Rough figures, taken from calculations and perturbed at random.

Method: approximate HSE06; property: solute energy within Al0.25Ga0.75As referenced to that within GaAs; structure: the Bi-on-As substitutional defect at the interface of Al0.25Ga0.75As on (001)-oriented GaAs (sheet concentration of 1.56×10¹⁴ atoms/cm²); value: about -0.01 eV.
The approximate r²SCAN+rVV10 with HSE06 band edges prediction for the valence band lineup (ZrCl2 measured from YN) of a rhombohedral ZrCl2(0001)/cubic YN(100) heterostructure is -0.49 eV.
Result for In interstitial migration in titanium dioxide (TiO2) (No. 136, rutile, +3 charge state) (remark: In r2SCAN a form with the displaced host atom further from the guest, or the host further rearranged, lies up to 0.5 eV below the lowest compact form), approximate r2SCAN level, migration barrier in all three dimensions: about 1.10 eV.
Modelling the Se(P)–Cd(In) pair in zinc blende indium phosphide with approximate HSE06, one finds that the E_bind (isolated defects minus complex) for neutral defects is 1.78 eV.
Evaluating the E_bind (isolated defects minus complex) for neutral defects for the Mg(Si)–Mg(Si) pair in α-quartz silica (No. 154) (remark: Mg_Si–Mg_Si can rearrange into a lower defect; the host may rearrange around Mg_Si(0)) with approximate HSE06 gives 4.55 eV.
Note on the V(Hf)–Ta(Hf) pair in HZO (HfZrO4) (No. 7, alloy in an ordered configuration) (remark: Ta_Hf–v_Hf(-5) may not be converged; some electrons of Ta_Hf(-4) may be the host's own; v_Hf can rearrange into a lower defect): E_bind (isolated defects minus complex) for EF at the CBM with approximate HSE06 is -1.06 eV.
Property: ΔE_seg (bulk Si → interface); system: Al in place of Ge or Si at the interface of Si0.75Ge0.25 on Si(110) (1.19×10¹⁴ per cm²) (remark: the alloy is an ordered stand-in); approximate r2SCAN value: about -0.18 eV.
The short answer is that the approximate r2SCAN energy of segregation to the interface from within AlN for C in place of N at the interface of AlN on GaN(0001) (2.85×10¹⁴ per cm²) is about -1.2 eV.
The approximate HSE06 result for the metastable double donor level (2+/+) below Ec of the N(O) defect in zincite (zinc oxide) is 2.4 eV.
The entry for the Cl(Se)–Al(Zn) pair in zinc blende ZnSe (remark: the host may rearrange around Al_Zn–Cl_Se(0)) records the approximate HSE06 E_bind (isolated defects minus complex) for neutral defects as -0.18 eV.
Checked the approximate r2SCAN migration barrier in all three dimensions for diffusion of Al-site B via Al vacancies in aluminum arsenide (AlAs) (No. 216, zinc-blende, -3 charge state) (remark: The lowest form's or the saddle's largest moves, in the smaller cell and then in HSE06, add up to over 0.8 Å, so HSE06's value is less sure) and got about 2.7 eV.
Based on approximate r2SCAN, the metastable double acceptor level (−/2−) above Ev for the Zr(Al)–Si(Al) pair in α-alumina is estimated at 6.6 eV.
Approximate r²SCAN+rVV10 with HSE06 band edges puts the valence band lineup (BP measured from NiF2) for a cubic BP(110)/tetragonal NiF2(100) heterostructure at about 3.48 eV.
For reference, the approximate HSE06 E_bind (isolated defects minus complex) for neutral defects for As on Te's site next to As on Te's site in zinc-blende CdTe (F-43m) (remark: the host may rearrange around As_Te–As_Te(0)) is about 0.78 eV.
